# Predictions of a model fitted to DFT for materials that may not exist

compound  symmetry  case  method  remark  result
amorphous Zn70Sb23Ga7 oxide  -  -  ML-r²SCAN+rVV10  a learned potential made the glass  formation energy -1.62 eV atom⁻¹
film of Cs$_{2}$O(10$\bar{1}$4) (R$\bar{3}$m) on Si(100) (Fd$\bar{3}$m), coincidence cell 3  -  -  ML-r²SCAN+rVV10  this method failed a lab check  separation work 1.35 J/m²
melt-quenched amorphous Si$_{0.54}$Ta$_{0.34}$Sc$_{0.12}$O$_{2.11}$  -  -  ML-HSE  a learned potential made the glass  predicted bandgap with tail states 5.13 eV
BaCO$_{3}$(101) (Pnma)/Li$_{3}$NbO$_{4}$(100) (I$\bar{4}$3m) interface  -  -  ML-r²SCAN+rVV10 with HSE06 band edges  -  valence band offset of BaCO$_{3}$ with respect to Li$_{3}$NbO$_{4}$ 0.09 eV
film of Hf$_{3}$Te$_{2}$(001) (I4/mmm) on Ti$_{3}$B$_{4}$(001) (Immm)  -  -  ML-r²SCAN+rVV10  this method failed a lab check  separation work 1.33 J/m²
GeTe$_{4}$Yb$_{2}$  Pnma  -  ML-HSE  -  predicted E$_{gap}$ 0.47 eV
monolayer MoSi$_{2}$N$_{4}$ on a Cu(100) electrode  -  -  ML-r²SCAN+rVV10 with HSE06 band edges  this method failed a lab check  Schottky barrier Φ$_{n}$ 0.13 eV
La8Zn5In7Ga35Pd  R3m  (11-20) surface  ML-GGA-PBEsol  -  E$_{vac}$ − E$_{F}$ 3.97 eV
crystalline RhW on amorphous ZrO2  -  -  ML-r²SCAN  a learned potential made the glass; this method failed a lab check  effective work function 4.23 eV
Al$_{7}$AuHf$_{6}$Nb$_{2}$Ta$_{2}$  I4mm  -  ML-r²SCAN  -  ΔH$_{f}$ -0.39 eV atom⁻¹
Li$_{2}$MoO$_{26}$P$_{6}$SnV$_{3}$  P$\bar{1}$  -  ML-HSE  -  predicted E$_{gap}$ 1.61 eV
amorphous Si0.9B0.1O0.43N1.01 on monolayer WS2  -  -  ML-r²SCAN with hybrid band edges  a learned potential made the glass; this method failed a lab check  conduction band offset of Si$_{0.9}$B$_{0.1}$O$_{0.43}$N$_{1.01}$ with respect to WS$_{2}$ 1.97 eV
CuYO2  R-3m  -  ML-r²SCANh  -  static relative permittivity 9.9
melt-quenched amorphous SiZrO$_{x}$N$_{y}$ (Si:Zr = 93:7, O:N = 60:40)  -  -  ML-r²SCAN with HSE06's shift  a learned potential made the glass; this method failed a lab check  predicted Tauc optical gap 4.11 eV
Hg$_{2}$P$_{2}$O$_{7}$·2H$_{2}$O  P$\bar{1}$  $\mathrm{Li_{Hg}}$ defect  ML-DD-RSH-CAM  further charges may be stable  acceptor ionization energy (0/−) 2.16 eV
NiP3 on 6H-SiC(000-1)  -  -  ML-r²SCAN with HSE06 band edges  this method failed a lab check  Schottky barrier Φ$_{n}$ 0.89 eV